{"formula": "CNb₃Si₃Te₂", "sg": "Cmcm", "xc": "ML-DFT (r2SCAN)", "formation enthalpy [eV/atom]": -0.5}
{"formula": "nickel titanium niobium nitride NiTi₂NbN₅", "sg": "Cmcm", "xc": "ML-DFT (r2SCAN)", "formation enthalpy [eV/atom]": -1.1}
{"formula": "BrFOSr₂", "sg": "C2/m", "xc": "ML-DFT (r2SCAN)", "formation enthalpy [eV/atom]": -3.2}
{"formula": "Ba₂O₇Si", "sg": "C2/c", "xc": "ML-r²SCAN+rVV10", "formation enthalpy [eV/atom]": -2.3}
{"formula": "barium gold nitride Ba₆AuN₂", "sg": "C2/m", "xc": "ML-r²SCAN+rVV10", "formation enthalpy [eV/atom]": -0.5}
{"formula": "intermetallic Mo₃Sn", "sg": "Pm3̄n", "xc": "ML-DFT (r2SCAN)", "formation enthalpy [eV/atom]": 0.1}
{"formula": "TaRh2Cu", "sg": "Fm-3m", "xc": "ML-DFT (r2SCAN)", "formation enthalpy [eV/atom]": -0.5}
{"formula": "AsS₁₅Sm₁₆", "sg": "Pmmm", "xc": "ML-rev-vdW-DF2", "formation enthalpy [eV/atom]": -2.2}
{"formula": "RhSeTe₂Y₄", "sg": "Fm3̄m", "xc": "ML-r²SCAN+rVV10", "formation enthalpy [eV/atom]": -1.5}
{"formula": "As₂CsFrTe₂", "sg": "Pnma", "xc": "ML-rev-vdW-DF2", "formation enthalpy [eV/atom]": -0.5}
{"formula": "ScInMoO6", "sg": "Pbcn", "xc": "ML-hybrid DFT (HSE06)", "formation enthalpy [eV/atom]": -2.3}
{"formula": "AsGaO₃", "sg": "C2/c", "xc": "ML-DFT (r2SCAN)", "formation enthalpy [eV/atom]": -1.6}
{"formula": "intermetallic Zr₆IrRh₅", "sg": "Cmmm", "xc": "ML-DFT (r2SCAN)", "formation enthalpy [eV/atom]": -0.8}
{"formula": "VCuSi2", "sg": "P63/mmc", "xc": "ML-DFT (PBEsol)", "formation enthalpy [eV/atom]": -0.3}
{"formula": "C₂Ge₂NbTi₃", "sg": "P3m1", "xc": "ML-DFT (r2SCAN)", "formation enthalpy [eV/atom]": -0.8}
{"formula": "GeHgSe", "sg": "P2₁/m", "xc": "ML-r²SCAN+rVV10", "formation enthalpy [eV/atom]": -0.1}